Cr2TcAsO6 (P1, no. 1) by ML-r²SCAN+U (remark: without LO-TO splitting) → highest optical phonon frequency at Γ 693 cm-1